formula  symmetry  theory  result
Sc2Rh2Mn  Immm  ML-r²SCAN  absorption cross section per unit volume of a small sphere in water from 400 to 700 nm 14 μm²/μm³
Mg5Pd  P4/mmm  ML-r²SCAN  minimum unscreened ħω_p over polarizations 6.4 eV